amorphous Sb13Si11Ag3Te73 by ML-r²SCAN (remark: a learned potential made the glass) -> ε_s 29.7